Machine-learning estimates for possibly hypothetical materials (not simulated directly)

ErTmNb₂N₄ (#10), neutral vacant nitrogen site, nitrogen chemical potential at its upper limit by ML-r²SCAN => E_form 3.0 eV
Ni4Ga3Si (R3), neutral Ni vacancy, Ni-rich by ML-r²SCAN => E_form 0.9 eV